Cu3Sb2O4I4 in Cmce; ML-HSE06; predicted band gap 1.1 eV
amorphous Si-Al-Y-O (cation ratio Si:Al:Y = 64:20:16); ML-r²SCAN+rVV10 (remark: a learned potential made the glass); Young's modulus 80 GPa
Be3ZnCdSe5 in I4/mcm, temperature: 300; ML-r2SCAN; mean lattice thermal conductivity with one isotope of each element at 300 K by the Boltzmann equation in r2SCAN 8 W/(m K)
FeAl on a 6H-SiC (000-1) substrate; ML-r²SCAN with HSE06 band edges (remark: this method failed a lab check); electron barrier 1.2 eV
amorphous Sr43Sb42B15 oxide; ML-r²SCAN with HSE06's shift (remark: a learned potential made the glass; this method failed a lab check); predicted Tauc gap 3.8 eV
rhombohedral GaCa3Sc4 in R-3m; ML-r²SCAN, quasi-harmonic to first order; mean linear thermal expansion at 300 K by r2SCAN 14 10⁻⁶/K
Nb0.9Al0.1O2.4/GaAs insulator-semiconductor interface; ML-r²SCAN with hybrid band edges (remark: a learned potential made the glass; this method failed a lab check); electron barrier 0.6 eV
Sn (100) on top of LaScO3 (100) (orthorhombic perovskite type); ML-r²SCAN+rVV10 (remark: this method failed a lab check); work of separation 0.8 J/m²